Estimates, from a fitted model

It is known that BiCl₆K₃ has an ML-estimated modulus of compression of 15.7 GPa.
Q: What is the ML-estimated bulk modulus of Co₂MnSn₀.₈₆Sb₀.₁₄?
A: 179 GPa.
Just to confirm, the room-temperature ML-estimated bulk modulus of LaP₁₂Rh₄ is 112 GPa.
yeah Y₂Si₄N₆C₀.₉₆Na₀.₀₄ has an ML-estimated bulk modulus of 162 GPa
Bear in mind that Fe₆O₀.₈N₄.₆ has an ML-estimated modulus of compression of 71 GPa.
Se₇TiV₂ displays an ML-estimated bulk modulus of 41 GPa.
The ML-estimated polycrystalline bulk modulus shown by SnS₀.₉₅Te₀.₀₅ is 30 gigapascals.
Q: What is the ML-estimated bulk modulus of Hg₀.₇Fe₀.₃O?
A: 67 GPa.
We take the ML-estimated bulk modulus of Mo₅SiB₁.₉₇P₀.₀₃ to be 270 GPa.